Surrogate-model predictions

Fd-3m ZrW2(110) on R-3m HgIn(11-20) was studied in surrogate r²SCAN+rVV10, where its work of separation equals 3.2 J/m^2. BiTi₈O₇(010) (Cmmm) on an AcOBr(001) (P4/nmm) substrate was studied in surrogate r²SCAN+rVV10 (remark: this method failed a lab check: work of separation), where its work of separation equals 0.3 J/m^2. Within surrogate r²SCAN+rVV10, TiW(111) (Fd3̄m) [bcc (111)] on an YCu₅(0001) (P6/mmm) substrate is found to have a work of separation of 3.6 J/m^2. Within surrogate r²SCAN+rVV10, BAsO₄(100) (I4̄) on a PdS(110) (P4₂/m) substrate is found to have a work of separation of 0.2 J/m^2. P4/mmm CoPt(001) on I-42d ZnSiAs2(110) was studied in surrogate r²SCAN+rVV10 (remark: this method failed a lab check: work of separation), where its work of separation equals 3.2 J/m^2. KYS₂(101̄4) (R3̄m) on a LiZnP(110) (F4̄3m) substrate was studied in surrogate r²SCAN+rVV10, where its work of separation equals 0.8 J/m^2. Within surrogate r²SCAN+rVV10, YRh₂(110) (Fd3̄m) on a Ta₂N(101̄0) (P3̄1m) substrate is found to have a work of separation of 4 J/m^2. Pd₃Te₂(010) (Cmcm) on a Ti₅Se₄(110) (I4/m) substrate was studied in surrogate r²SCAN+rVV10, where its work of separation equals 1.4 J/m^2. Within surrogate r²SCAN+rVV10, Ta₃B₂(111) (P4/mbm) on a RbNdSe₂(101̄1) (R3̄m) substrate (remark: this method failed a lab check: work of separation) is found to have a work of separation of 1.5 J/m^2. Pb(001) on OsB2(210) (ruthenium diboride structure) was studied in surrogate r²SCAN+rVV10 (remark: this method has passed no lab check, and failed one on pairs that react), where its work of separation equals 1.5 J/m^2. ThRh₃(100) (Pm3̄m) on a LaRh(010) (Cmcm) substrate was studied in surrogate r²SCAN+rVV10, where its work of separation equals 3.6 J/m^2. Within surrogate r²SCAN+rVV10, Pm-3n W(110) on Pm-3m HoHg(100) is found to have a work of separation of 3.7 J/m^2. Co(111) (Fm3̄m) on a VH₂(110) (Fm3̄m) substrate was studied in surrogate r²SCAN+rVV10, where its work of separation equals 3.6 J/m^2. Ti₃Ge(110) (I4̄) on a Ge(111) (Fd3̄m) substrate was studied in surrogate r²SCAN+rVV10 (remark: this method failed a lab check: work of separation), where its work of separation equals 2.4 J/m^2. Hf₅Si₃(101̄0) (P6₃/mcm) on an YTaO₄(001) (P2/c) substrate was studied in surrogate r²SCAN+rVV10 (remark: this method failed a lab check: work of separation), where its work of separation equals 2.2 J/m^2. Within surrogate r²SCAN+rVV10, Pnma PtSi(100) on Im-3m Ta(110) is found to have a work of separation of 4.2 J/m^2. Pnma NiGe(001) on P21/c HfO2(10-1) was studied in surrogate r²SCAN+rVV10 (remark: this method failed a lab check: work of separation), where its work of separation equals 1.3 J/m^2. Within surrogate r²SCAN+rVV10, Sb(0001) (R3̄m) on a Fe₂B(001) (I4/mcm) substrate is found to have a work of separation of 2 J/m^2. Fm-3m NdTe(100) on Fm-3m Al(111) was studied in surrogate r²SCAN+rVV10, where its work of separation equals 1.2 J/m^2. Within surrogate r²SCAN+rVV10, TaN(101̄1) (P6̄m2) on a Sc₅Si₃(101̄0) (P6₃/mcm) substrate is found to have a work of separation of 3.7 J/m^2. P63/mmc Pt2Si3(0001) on P63mc MoN(11-20) was studied in surrogate r²SCAN+rVV10, where its work of separation equals 3.2 J/m^2. Within surrogate r²SCAN+rVV10, Zr₃Te(110) (I4̄) on a NaHoS₂(101̄4) (R3̄m) substrate (remark: this method failed a lab check: work of separation) is found to have a work of separation of 1.7 J/m^2. Within surrogate r²SCAN+rVV10, Cmcm Zr3AlN(001) on Cmcm MgTi2O5(001) (remark: this method failed a lab check: work of separation) is found to have a work of separation of 2.6 J/m^2. TiSi₂(010) (Cmcm) on a Si₂N₂O(110) (Cmc2₁) substrate was studied in surrogate r²SCAN+rVV10 (remark: this method failed a lab check: work of separation), where its work of separation equals 2.7 J/m^2.